Machine-learning estimates, not calculations

Within ML-HSE06, interstitial Cu next to interstitial H in α-Al2O3 (R-3c) is found to have a binding energy (positive if they attract) (Cu_i(+1) + H_i(-1) → Cu_i–H_i(0)) of 1.27 eV.
Within ML-predicted HSE06, the carbon-barium pair (C_Hf–Ba_Hf) in monoclinic hafnia is found to have a binding energy (positive if they attract) (Ba_Hf(-2) + C_Hf(-2) → Ba_Hf–C_Hf(-4)) of 0.5 eV.
Within ML-estimated HSE06, the chlorine-zinc pair (Clᵢ–Zn_Si) in silicon is found to have a binding energy (positive if they attract) (between neutral defects) of 2.12 eV.
Within ML-predicted HSE06, the iron-iron pair (Feᵢ–Fe_B) in c-boron nitride is found to have a binding energy (positive if they attract) (between neutral defects) of 2.34 eV.